Rough figures, taken from calculations and perturbed at random

α-Al2O3 (R-3c), C on Al's site next to Ca on Al's site by approximate HSE06 => binding energy (positive if they attract) (C_Al(0) + Ca_Al(-1) → C_Al–Ca_Al(-1)) 0.86 eV
diamond cubic Si (Fd-3m), S on Si's site next to Zn on Si's site by approximate HSE06 => transition level above valence band (+1/0) 0 eV
monoclinic O₂Zr (No. 14), Si-vacancy pair (Si(Zr)–V(O)) by approximate HSE06 => transition level above valence band (+2/0) 3.94 eV
CSi (No. 186), P diffusing interstitially, 4H, q=-1 by approximate r2SCAN => migration barrier (within the (0 0 1) plane) 0.63 eV
monoclinic HfO₂, O vacancy by approximate HSE06 => transition level above valence band (-1/-2) 5.98 eV
wurtzite AlN (P63mc), C on N's site next to Li on Al's site by approximate HSE06 (remark: C_N–Li_Al(+3) can rearrange into a lower defect; C_N–Li_Al(+2) has rearranged away from the named sites; C_N–Li_Al can rearrange into a lower defect) => transition level above valence band (+3/+2) 0.88 eV
ordered Hf₀.₅Zr₀.₅O₂ (No. 7), La-La pair (La(Hf)–La(Zr)), atomically ordered alloy by approximate HSE06 (remark: the host may rearrange around La_Hf–La_Zr(+2); the host may rearrange around La_Hf–La_Zr(+1)) => transition level above valence band (+2/+1) 0.18 eV